Estimates, from a fitted model

For each compound: ML-estimated lattice parameter a [ångströms]; ML-estimated volume per atom [Å³]
Pr2Ti2O7 [Fd-3m] is 9.72 12.42
Ge3Pd [P63mc] is 6.83 17.68
Rb3ScP2O8 [P-3] is 6.047 15.09
TiPRh [F-43m] is 5.817 13.75
Ca3.71Nd0.29Bi3 [I-43d] is 10.34 31.8
Sr0.23Ca0.77Fe2As2 [I4/mmm] is 3.930 17.85
Te0.9Se0.1 [P3121] is 4.928 32.8
Ba3Ta2Mn0.4Ni0.6O9 [P-3m1] is 5.632 13.72
SrVBO5 [P3221] is 7.26 12.24
TiPt2 [P63/mmc] is 3.402 15.19
LuBiO3 [R-3c] is 6.42 14.59
NaFe2F6 [P42nm] is 5.419 12.41
TmCuP2Mn [P-3m1] is 3.971 16.39
Ge3Ni [P63/mmc] is 5.441 16.12
ZrAgSn [P63/mmc] is 4.601 20.3
K2SnZnSe4 [I-42m] is 8.08 27.3
Ba3.49Sr3.51Co6O18 [P-3c1] is 7.28 13.15
Co2SnCu2 [P4/mbm] is 4.329 13.04
P2Ir2O7 [Fd-3m] is 8.69 12.13
NaCa2IrO6 [Fm-3m] is 7.55 12.47
NbGeS2 [P63/mmc] is 3.272 18.80
Yb0.05Cr1.95Cu0.92S4 [Fd-3m] is 10.24 17.06
Sm2Mg4Cu2O9 [P-4n2] is 4.931 11.18
Cr0.01Ti0.99Pd2 [Fd-3m] is 4.075 15.08
Er3GaN [Pm-3m] is 4.656 20.4
Au2CCl2 [P-3m1] is 6.016 21.9
Tm6In2Pt [P-62m] is 9.41 25.8
LiMnFeF6 [P42/mnm] is 5.363 11.63
TbMnGe [P4/nmm] is 4.261 19.87
BiS [Fm-3m] is 5.037 26.0
CaNiO3 [Pm-3m] is 4.150 10.26
Cs3NaP2I2O6 [P-3m1] is 6.62 23.6